Learned estimates of DFT results for materials that may not exist:

## tetragonal LaOBr (001)/SiC (100) [F-43m] heterointerface
ML-r2SCAN+rVV10 with HSE06 band edges results
VBO (LaOBr relative to SiC): -1.7 eV

## rhombohedral KLaO2 (10-14)/cubic LaAlO3 (110) heterointerface
ML-r2SCAN+rVV10 with HSE06 band edges results
VBO (KLaO2 relative to LaAlO3): 1.2 eV

## γ-Li3PO4 (101)/orthorhombic SrN6 (001) heterointerface
ML-r2SCAN+rVV10 with HSE06 band edges results
VBO (Li3PO4 relative to SrN6): -0.7 eV

## tetragonal La2O2Te (101)/matlockite-type BaHBr (001) heterointerface
ML-r2SCAN+rVV10 with HSE06 band edges results
VBO (La2O2Te relative to BaHBr): 2.8 eV

## orthorhombic CaZrO3 (100)/matlockite-type CaHBr (001) heterointerface
ML-r2SCAN+rVV10 with HSE06 band edges results
VBO (CaZrO3 relative to CaHBr): -0.2 eV

## F-43m BN(100) on I-42d CdSiAs2(110)
ML-r2SCAN+rVV10 with HSE06 band edges results
VBO (BN relative to CdSiAs2): -1.9 eV

## rhombohedral LaSb5O12 (10-11)/trigonal CaMg2Bi2 (0001) heterointerface
ML-r2SCAN+rVV10 with HSE06 band edges results
VBO (LaSb5O12 relative to CaMg2Bi2): -4.1 eV

## R-3c GaF3(10-14) on P21 HfZrO4(001) [ferroelectric hafnia (100)]
ML-r2SCAN+rVV10 with HSE06 band edges results
VBO (GaF3 relative to HfZrO4): -2.7 eV

## Pm-3m SrTiO3(110) on P21/c La2SiO5(100)
ML-r2SCAN+rVV10 with HSE06 band edges results
VBO (SrTiO3 relative to La2SiO5): 0.1 eV

## cubic SrCl2 (111)/rhombohedral LaAlO3 (01-12) heterointerface
ML-r2SCAN+rVV10 with HSE06 band edges results
VBO (SrCl2 relative to LaAlO3): -1.5 eV

## P4/nbm BaAl2Te4(100) on Pn-3m SiRu2N4(110), fit 2
ML-r2SCAN+rVV10 with HSE06 band edges results
VBO (BaAl2Te4 relative to SiRu2N4): 0.0 eV

## cubic CaO (100)/tetragonal CuAlS2 (103) heterointerface
ML-r2SCAN+rVV10 with HSE06 band edges results
VBO (CaO relative to CuAlS2): -0.3 eV

## tetragonal WO3 (001)/tetragonal PdS (110) heterointerface
ML-r2SCAN+rVV10 with HSE06 band edges results
VBO (WO3 relative to PdS): -1.4 eV

## cubic ZnSe2 (100)/tetragonal ZnCN2 (110) heterointerface
ML-r2SCAN+rVV10 with HSE06 band edges results
VBO (ZnSe2 relative to ZnCN2): 1.5 eV

## orthorhombic Bi2SiO5 (100)/tetragonal CdSnP2 (110) heterointerface
ML-r2SCAN+rVV10 with HSE06 band edges results
VBO (Bi2SiO5 relative to CdSnP2): -2.2 eV

## cubic VFeSb (110)/cubic antiperovskite Ca3PN (110) heterointerface, fit 2
ML-r2SCAN+rVV10 with HSE06 band edges results
VBO (VFeSb relative to Ca3PN): -0.2 eV

## P-3m1 Ge2Sb2Te5(0001) on P42/mnm FeGa3(101)
ML-r2SCAN+rVV10 with HSE06 band edges results
VBO (Ge2Sb2Te5 relative to FeGa3): 0.4 eV

## cubic SrS (100)/rhombohedral NaScO2 (10-14) heterointerface
ML-r2SCAN+rVV10 with HSE06 band edges results
VBO (SrS relative to NaScO2): 1.0 eV

## tetragonal SrTiN2 (001)/cubic Rb3AuO (100) heterointerface
ML-r2SCAN+rVV10 with HSE06 band edges results
VBO (SrTiN2 relative to Rb3AuO): 0.6 eV

## orthorhombic KCuO2 (010)/scheelite-type CaWO4 (112) heterointerface, fit 3
ML-r2SCAN+rVV10 with HSE06 band edges results
VBO (KCuO2 relative to CaWO4): 3.3 eV

## tetragonal SrHBr (001)/CaFe2O4-type SrY2O4 (001) heterointerface
ML-r2SCAN+rVV10 with HSE06 band edges results
VBO (SrHBr relative to SrY2O4): 0.0 eV

## orthorhombic LaFeO3 (001)/cubic TiPtGe (100) heterointerface
ML-r2SCAN+rVV10 with HSE06 band edges results
VBO (LaFeO3 relative to TiPtGe): -2.3 eV

## SiC (110) [F-43m]/tetragonal KGa3 (112) heterointerface
ML-r2SCAN+rVV10 with HSE06 band edges results
VBO (SiC relative to KGa3): -1.4 eV

## I4/mmm Dy2O2Te(101) on I4/mcm RbN3(001)
ML-r2SCAN+rVV10 with HSE06 band edges results
remark: 4f levels left out
VBO (Dy2O2Te relative to RbN3): 2.9 eV

## orthorhombic perovskite YScO3 (100)/cubic ZnSe (110) heterointerface
ML-r2SCAN+rVV10 with HSE06 band edges results
VBO (YScO3 relative to ZnSe): -2.0 eV

## cubic ZnSe (110)/cotunnite-type BaH2 (001) heterointerface
ML-r2SCAN+rVV10 with HSE06 band edges results
VBO (ZnSe relative to BaH2): 1.0 eV

## NaCl-type LiI (100)/rhombohedral LaCuO2 (01-12) heterointerface
ML-r2SCAN+rVV10 with HSE06 band edges results
VBO (LiI relative to LaCuO2): 0.1 eV

## cubic ZnAl2O4 (110)/monoclinic BaTi2O5 (10-1) heterointerface
ML-r2SCAN+rVV10 with HSE06 band edges results
VBO (ZnAl2O4 relative to BaTi2O5): -0.5 eV

## cubic CeO2 (111)/orthorhombic Ca2SiO4 (010) heterointerface
ML-r2SCAN+rVV10 with HSE06 band edges results
VBO (CeO2 relative to Ca2SiO4): -0.2 eV

## R-3c LaAlO3(10-14) on Fm-3m Xe(111), fit 2
ML-r2SCAN+rVV10 with HSE06 band edges results
VBO (LaAlO3 relative to Xe): 0.8 eV

## tetragonal InGaSb2 (112) [zincblende (110)]/tetragonal Cu2HgSiTe4 (110) heterointerface, fit 3
ML-r2SCAN+rVV10 with HSE06 band edges results
VBO (InGaSb2 relative to Cu2HgSiTe4): 0.4 eV

## rhombohedral NaInS2 (10-14)/palmierite-type Ba3V2O8 (0001) heterointerface
ML-r2SCAN+rVV10 with HSE06 band edges results
VBO (NaInS2 relative to Ba3V2O8): 1.5 eV